Estimates, from a fitted model

Columns: ML-estimated C_11 [GPa]; ML-estimated volume per atom [Å³]; ML-estimated Debye temperature θ_D [kelvins]; ML-estimated Young's modulus [GPa]; ML-estimated linear thermal expansion coefficient [10⁻⁶/K]
OsS, 330, 15.3, 335, 217, 6.7
Pd0.84Ni0.16, 230, 14.2, 295, 154, 13
CeSb12Au4, 120, 26, 196, 78, 14
Ir0.9975B0.0025, 585, 14.1, 417, 527, 6.6
F3Rb2Tl, 45, 23, 170, 28.2, 30
Mo15V12Y, 330, 15.2, 382, 181, 7.3
YCeFe4, 130, 16.8, 275, 95, 11
Al1.25Nb0.75Ga2, 210, 16.2, 435, 194, 13
cobalt monochloride (CoCl), 70, 18.7, 216, 37.9, 23
BrKOPb, 41, 27, 147, 25.8, 26
CaF3K, 110, 16.8, 419, 70, 22
P0.2Si0.8, 160, 19.7, 533, 133, 3.9
Mn2S3Sr, 90, 21, 316, 79, 14
GeZn2, 110, 18.0, 321, 91, 17
Y0.3Sc0.7, 90, 27, 296, 71, 10
CeAlCu2, 130, 18.2, 248, 90, 15
Zn0.74Fe0.108Mn0.072Mg0.08Ga1.99O4, 250, 10.6, 539, 200, 7.0
BCa2CoF6N, 110, 12.5, 412, 79, 15
Zr0.9Ti0.1Br3.23, 27, 31, 145, 21.5, 27
CrMgO2, 270, 10.2, 652, 212, 10
BrCl6Tl3, 23, 30, 118, 16.7, 33
Mg0.99Mn0.01O2H2, 160, 8.2, 576, 88, 14
Rh0.54Mn0.46, 240, 14.0, 383, 222, 11
GaNaSe2, 58, 24, 207, 36.8, 21